# Values estimated by a neural network for possibly hypothetical materials (not simulated directly)

- BaCuScTe2Se [Cmcm], H on Se's site: ML-r2SCAN+rVV10 with HSE06 band edges (remark: further charges may be stable) (0/+) thermodynamic transition level above the valence band edge 0.59 eV
- BeCsSe₃Y [Cmcm], antisite Se on the Cs sublattice (Se_Cs): ML-HSE (remark: further charges may be stable) (0/+) thermodynamic transition level above the valence band edge 0.83 eV
- CdSe [F-43m], Cl atom occupying a Se lattice site (Cl_Se): ML-r2SCAN+rVV10 with HSE06 band edges (remark: further charges may be stable) (0/+) thermodynamic transition level above the valence band edge 1.48 eV
- ZnBeGe2N4 [I-4], V on Be's site: ML-HSE (remark: further charges may be stable) (0/+) thermodynamic transition level above the valence band edge 2.96 eV
- Ba₃Ge₃Lu₄O₁₇Ti [R-3m], K atom occupying a Ba lattice site (K_Ba): ML-DD-RSH-CAM (remark: further charges may be stable) (0/+) thermodynamic transition level above the valence band edge 0.92 eV
- 2H epsilon-GaSe, F atom occupying a Se lattice site (F_Se): ML-HSE (remark: further charges may be stable) (0/+) thermodynamic transition level above the valence band edge 0.77 eV
- HfO₇Si₂Sn [C2], Nb atom occupying a Hf lattice site (Nb_Hf): ML-r2SCAN with HSE06 band edges (remark: further charges may be stable) (0/+) thermodynamic transition level above the valence band edge 1.97 eV
- ZrSe3 [P21/m], Br on Se's site: ML-r2SCAN+rVV10 with HSE06 band edges (remark: further charges may be stable) (0/+) thermodynamic transition level above the valence band edge 1.00 eV
- F₆FrNp [R-3], H at an interstitial site (Hᵢ): ML-DD-RSH-CAM (remark: further charges may be stable) (0/+) thermodynamic transition level above the valence band edge 4.37 eV
- BLaS₅Si [P3₁], Al atom occupying a Si lattice site (Al_Si): ML-HSE (remark: further charges may be stable) (0/+) thermodynamic transition level above the valence band edge 0.34 eV
- Cl₃O₃PSn [P-1], vacant Sn site (Va_Sn): ML-HSE (remark: further charges may be stable) (0/+) thermodynamic transition level above the valence band edge 1.28 eV
- MoSe₄W [P-6m2], Cu atom occupying a Mo lattice site (Cu_Mo): ML-r2SCAN+rVV10 with HSE06 band edges (remark: further charges may be stable) (0/+) thermodynamic transition level above the valence band edge 0.14 eV
- spinel Al₂MgS₄, antisite S on the Mg sublattice (S_Mg): ML-DD-RSH-CAM (remark: further charges may be stable) (0/+) thermodynamic transition level above the valence band edge 1.31 eV
- As₂Ba₂Mg [Cmc2₁], K atom occupying a Ba lattice site (K_Ba): ML-r2SCAN+rVV10 with HSE06 band edges (remark: further charges may be stable) (0/+) thermodynamic transition level above the valence band edge 0.01 eV
- Ag2Al2TeSe3 [C2], Sr on Ag's site: ML-r2SCAN+rVV10 with HSE06 band edges (remark: further charges may be stable) (0/+) thermodynamic transition level above the valence band edge 2.15 eV
- Al₃InP₄ [P-43m], Sn atom occupying an In lattice site (Sn_In): ML-HSE (remark: further charges may be stable) (0/+) thermodynamic transition level above the valence band edge 2.36 eV